Q: What does ML-r2SCAN give for Sc2PdSn8 in P4/mmm?
A: The interband ε2 (2 eV) is 25.6.

Task: estimate the ML-r2SCAN+rVV10 result for Ba2Mg2Sb in C2/c.
Answer: rms Fermi velocity 2.83 ×10⁵ m/s

Q: What does ML-r2SCAN+rVV10 shifted to the HSE06 gap give for Ca2Zn2O2TeS in P3m1?
A: The refractive index at 589 nm (across c) is 2.42.

Q: What does ML-r2SCAN+rVV10 give for P6H5OF in P2_1?
A: The distance to the next conduction band is 0.03 eV.

Task: estimate the ML-r2SCAN+rVV10 result for SnAgTe2Se4 in I-42m.
Answer: least unscreened plasma energy over polarisations 1.96 eV

Q: What does ML-r2SCAN+rVV10 with HSE06 band edges give for Cl_Se in Mg2Al2Se5 in P-3m1 (defect formation energy minimized over growth conditions) (remark: further charges may be stable)?
A: The formation energy with Fermi level at valence band top (charge -1) is 3.20 eV.

Task: estimate the ML-r2SCAN result for CaNi(CO3)2 in R-3.
Answer: vibrational free energy (298 K) 83 meV/atom

Task: estimate the ML-r2SCAN shifted to the HSE06 gap result for ordered RaMo0.75W0.25O3 in P2_12_12.
Answer: refractive index at 589 nm 2.59

Q: What does ML-r2SCAN+U give for MgAc2Co2Si3O12 in I4_1/acd?
A: The magnetisation is 0.000 T.

Task: estimate the ML-r2SCAN+rVV10 and r2SCAN result for LuAl4Se3S3 in R3.
Answer: largest shear thickness coupling k2 1.6 %

Q: What does ML-r2SCAN give for Hf2CoP in P2_1/m?
A: The lowest plasma frequency is 2.36 eV.

Task: estimate the ML-r2SCAN result for KHfF5 in P-1.
Answer: predicted least direct gap with spin-orbit coupling 7.55 eV